{"formula": "hexagonal Zr6Ge2P", "sg": "P-62m", "xc": "ML-DFT (r2SCAN)", "width of the hyperbolic region [eV]": 0.000}